| Formula | Space group | Theory | Density [g/cm³] |
|---|---|---|---|
| monoclinic PtZn₅TiY | Cm | ML-r2SCAN | 8.24 |
| monoclinic YSb₁₅O₂₄ | Pm | ML-r2SCAN | 5.58 |
| TeO3 | P21/c | ML-r2SCANh | 6.00 |
| rhombohedral AuPtBi₂Sr | R3̄m | ML-r2SCAN+rVV10 | 11.2 |
| SmAl12Fe2Cu3 | Cmcm | ML-r2SCAN | 4.80 |
| Sc6Te4Se11 | P21/c | ML-r2SCAN+D4 | 5.18 |
| hexagonal Cd₃TcHf₁₀ | P6₃/mmc | ML-r2SCAN | 12.4 |
| monoclinic Y₂PbSb₄ | P2/m | ML-r2SCANh | 6.77 |
| monoclinic PtIrCuCo | Pm | ML-r2SCAN+rVV10 | 16.2 |
| monoclinic SnGaBrF₄ | C2/m | ML-r2SCAN+rVV10 | 4.70 |
| monoclinic AsPH₂Pb₂O₁₀ | P2₁/c | ML-r2SCAN+rVV10 | 5.81 |
| monoclinic Pu₂RbCl₆ | C2/m | ML-r2SCAN+U | 4.16 |